Q: What does ML-DFT (r2SCAN) give for tetragonal Ag2LiF6 in P42/m, #84?
A: The E_f is -1.67 eV atom⁻¹.

Task: estimate the ML-r2SCAN+rVV10 result for tetragonal MoAlSi in I4mm, #107.
Answer: E_f -0.35 eV atom⁻¹

Task: estimate the ML-DFT (r2SCAN) result for orthorhombic Sr2ReC2 in Pnma, #62.
Answer: E_f -0.11 eV atom⁻¹

Task: estimate the ML-DFT (r2SCAN) result for rhombohedral Hf4NbN5 in R-3m, #166.
Answer: E_f -1.76 eV atom⁻¹

Task: estimate the ML-r2SCAN0 result for Ra3Lu10Mo3O27 in P3m1.
Answer: E_f -3.32 eV atom⁻¹

Q: What does ML-DFT (r2SCAN) give for orthorhombic Sm2Pd3O5 in Ibam, #72?
A: The E_f is -2.02 eV atom⁻¹.

Q: What does ML-r2SCAN+U give for tetragonal K2UMoO6 in I4/mmm, #139?
A: The E_f is -2.65 eV atom⁻¹.

Task: estimate the ML-r2SCAN+rVV10 result for C8H9NO5S in P-1.
Answer: E_f -0.43 eV atom⁻¹

Task: estimate the ML-HSEsol result for monoclinic KAgTa2Si4O14 in Pc, #7.
Answer: E_f -2.78 eV atom⁻¹

Task: estimate the ML-r2SCAN+U result for monoclinic K2Mn3Cl2F6 in P21/c, #14.
Answer: E_f -2.72 eV atom⁻¹

Q: What does ML-DFT (r2SCAN) give for orthorhombic CaAuSb2 in Amm2, #38?
A: The E_f is -0.58 eV atom⁻¹.

Task: estimate the ML-r2SCAN+rVV10 result for trigonal Sc3HfZn8 in P3m1, #156.
Answer: E_f -0.37 eV atom⁻¹

Task: estimate the ML-DFT (r2SCAN) result for tetragonal CaCuAgSnS4 in I4/mmm, #139.
Answer: E_f -0.78 eV atom⁻¹

Q: What does ML-DFT (r2SCAN) give for hexagonal As3FeGa3Ge2 in P-62m, #189?
A: The E_f is -0.07 eV atom⁻¹.

Q: What does ML-DFT (r2SCAN) give for rhombohedral Zn8Al15OsS32 in R-3m, #166?
A: The E_f is -1.13 eV atom⁻¹.

Q: What does ML-DFT (r2SCAN) give for Tc5NbAl4 in P4/mmm?
A: The E_f is -0.46 eV atom⁻¹.